Estimates, from a fitted model

Table. ML-estimated volume per atom [Å³].
CePu4Ni3 | 20.7
ThScSi (No. 139) | 23.9
GeH4O10U2 | 12.77
Cs2Rb3Th7As3Se27 | 30.6
UGeFeO6 | 12.75
LiNpSe2 | 22.8
K3UC4O14 | 14.69
PuB0.8Au0.2 | 16.86
Na3U3Si2O13 | 13.87
NaNp4Tl3H4S4O26 | 14.32
Zn3UO6 | 12.29
Th0.25Yb0.75SbRh (No. 216) | 21.3
UIO5 | 16.53
Cs4U3Se14 | 33.2